Estimates for ideal, clean interfaces

1. cubic LaMg (111)/hexagonal Pt2Ge (11-21) interface: ML-predicted r²SCAN+rVV10 separation work 3.46 J/m2
2. Fm-3m CoSi2(111) on P63/mmc Be(0001): ML-predicted r²SCAN+rVV10 separation work 3.03 J/m2
3. cubic ZrN (100)/rhombohedral Ni3Se2 (10-11) interface: ML-predicted r²SCAN+rVV10 separation work 1.62 J/m2
4. rhombohedral LaAlO3 (11-20)/cubic BP (110) interface: ML-predicted r²SCAN+rVV10 separation work 2.05 J/m2
5. rhombohedral Ba2PCl (0001)/trigonal CaMg2N2 (0001) interface: ML-predicted r²SCAN+rVV10 separation work 0.27 J/m2
6. rhombohedral Zr3O (0001)/cubic Pd3Sn (111) interface: ML-predicted r²SCAN+rVV10 separation work 3.97 J/m2
7. tetragonal SnF4 (001)/cubic NaBr (100) interface: ML-predicted r²SCAN+rVV10 separation work 0.26 J/m2
8. cubic TaIr3 (110)/cubic GaAs (110) interface: ML-predicted r²SCAN+rVV10 (remark: this method failed a lab check: work of separation) separation work 3.32 J/m2
9. cubic PtP2 (110)/tetragonal CuBSe2 (101) interface: ML-predicted r²SCAN+rVV10 separation work 1.48 J/m2
10. trigonal TiTe2 (0001)/cubic Nb3Sn (111) interface: ML-predicted r²SCAN+rVV10 separation work 1.84 J/m2
11. Td-WTe2 (001)/orthorhombic ScSi (111) interface: ML-predicted r²SCAN+rVV10 separation work 0.67 J/m2
12. bcc Li (110)/fcc Ac (110) interface: ML-predicted r²SCAN+rVV10 separation work 1.12 J/m2
13. rhombohedral Ge4As2Te7 (0001)/tetragonal SrCu2O2 (100) interface: ML-predicted r²SCAN+rVV10 separation work 0.68 J/m2
14. AlB2-type YbSi2 (10-11)/tetragonal ZnSiAs2 (110) interface: ML-predicted r²SCAN+rVV10 (remark: this method failed a lab check: work of separation) separation work 1.31 J/m2
15. Cmce Bi2TeO6(010) on P4/nmm Bi2OS2(001): ML-predicted r²SCAN+rVV10 separation work 0.77 J/m2
16. tetragonal CuAl2 (110)/hexagonal Pd2Si (11-21) interface: ML-predicted r²SCAN+rVV10 separation work 2.63 J/m2
17. Fm-3m TaN(100) on Fm-3m SnF3(100): ML-predicted r²SCAN+rVV10 (remark: this method failed a lab check: work of separation) separation work 0.93 J/m2
18. rock-salt KF (100)/trigonal BaMg2As2 (0001) interface: ML-predicted r²SCAN+rVV10 separation work 0.66 J/m2
19. orthorhombic CoGe2 (111)/oP10-CrB4 (101) interface: ML-predicted r²SCAN+rVV10 separation work 2.56 J/m2
20. tetragonal PbClF (001)/fluorite-type HgF2 (100) interface: ML-predicted r²SCAN+rVV10 separation work 0.83 J/m2
21. hexagonal ScB2 (0001)/cubic TmMg (100) interface: ML-predicted r²SCAN+rVV10 separation work 4.36 J/m2
22. orthorhombic MoP2 (010)/cubic LaMg2 (100) interface: ML-predicted r²SCAN+rVV10 separation work 2.59 J/m2
23. β-Mo2N (001)/fcc Cu (110) interface: ML-predicted r²SCAN+rVV10 separation work 2.92 J/m2
24. hexagonal MoTe2 (0001)/orthorhombic LaOS (201) interface: ML-predicted r²SCAN+rVV10 separation work 0.34 J/m2
25. monoclinic NbSe3 (001)/Chevrel-phase Mo3Te4 (10-11) interface: ML-predicted r²SCAN+rVV10 separation work 0.42 J/m2
26. cubic RhSi (110)/orthorhombic AgCuS (010) interface: ML-predicted r²SCAN+rVV10 (remark: this method failed a lab check: work of separation) separation work 1.63 J/m2
27. Pbcn V2C(010) on R-3m RbNdSe2(10-14): ML-predicted r²SCAN+rVV10 (remark: this method failed a lab check: work of separation) separation work 1.45 J/m2
28. cubic FeCo (110)/monoclinic ZnWO4 (010) interface: ML-predicted r²SCAN+rVV10 (remark: this method failed a lab check: work of separation) separation work 1.28 J/m2
29. tetragonal Ta4N5 (001)/cubic ZrN (100) interface: ML-predicted r²SCAN+rVV10 separation work 2.83 J/m2
30. hexagonal BaAg5 (10-10)/hexagonal MgTe (10-10) interface: ML-predicted r²SCAN+rVV10 (remark: this method failed a lab check: work of separation) separation work 1 J/m2
31. tetragonal Ti5Si4 (001)/tetragonal SrNb4O6 (001) interface: ML-predicted r²SCAN+rVV10 separation work 1.81 J/m2
32. hexagonal Zr5Si3 (10-10)/tetragonal Zr3Te (110) interface: ML-predicted r²SCAN+rVV10 separation work 3.72 J/m2